# Neural-network predictions for materials that may not exist

Y-doped Cu at 850 K | ML-r²SCAN | GB segregation free energy -1.40 eV
Be in Cu at 800 K | ML-r²SCAN | GB segregation free energy -0.40 eV